Estimates, from a fitted model

For each compound: ML-estimated forbidden gap [eV]; ML-estimated static permittivity; ML-estimated shear modulus [GPa]
AgScSe2: 1.35, 20.8, 24.1
Ce0.51Bi1.49S3: 0.70, 55, 23.6
Bi2Te0.26Se2.74: 0.35, 101, 20.2
Br3CsPd2 (Cmcm): 1.54, 7.1, 6.9
AsBa2BiSe5: 1.20, 36.0, 19.8
AuO8RbW2: 2.54, 13.1, 31.0
LaSmO3: 5.15, 28.1, 62
selenium monoxide: 3.07, 8.1, 10.8
Pr3Si1.95Ge0.05S8Cl (C2/c): 2.97, 13.6, 25.9
BiSeTeTl: 0.05, 136, 19.7
In0.8Ga0.2P: 1.62, 12.2, 36.8
Ca3NaIn7Se14: 2.08, 15.3, 17.9
Ge0.07Te0.95Pb0.93S0.05: 0.33, 379, 23.0
Ba3MoO10W2: 0.77, 22.6, 76
C2Ca5N6: 3.64, 11.3, 29.3
Ba3Al2Sb4: 0.93, 17.0, 20.0
KY0.9Sc0.1Te2O6: 3.75, 11.1, 21.1
Fe2O8Pd3: 0.91, 15.2, 60
Rb2Sb2Se9Sm2: 1.44, 17.4, 13.6
Cs2CeCl1.5Br4.5: 3.14, 6.6, 6.6
In1.72Sb0.0026As0.2574S3: 2.21, 20.0, 19.9
CdClI: 4.20, 9.4, 9.6
Ba1.66Sr0.34V4Te3O18: 2.63, 17.6, 25.5
BrFe2ISe2: 1.35, 8.6, 12.1
La0.95Y0.05CuSeO: 2.82, 18.2, 35.9
BiCoO2.88N0.12: 2.17, 23.0, 32.7
Ca2Mn2Bi2S9: 1.23, 22.8, 24.2
copper strontium tin selenide: 1.59, 12.9, 20.3
ErAl0.08Fe0.92O3: 2.19, 25.5, 84
La3.75Pr0.25InSbS9: 2.10, 21.8, 27.0
K3Ta2Te11Cl (Cc): 0.95, 14.8, 8.4
Cs3InMo4O15: 3.57, 8.7, 15.2